Estimates, from a fitted model

# ML-estimated band gap energy [electron-volts]; ML-estimated atomic volume [Å³]
RhP4 = 0.43, 15.96
Al0.37Ga0.63As (P6_3mc) = 1.90, 22.6
Ta2MgAg2S6 = 1.19, 19.57
Cu0.96Ag0.04AlBr4 = 4.32, 29.2
NaNi0.85Ba0.15O2 = 0.62, 11.19
Mn2Se5P2O = 2.54, 22.4
GaSe0.64Te0.36 = 1.78, 26.3
SrPF = 1.27, 19.35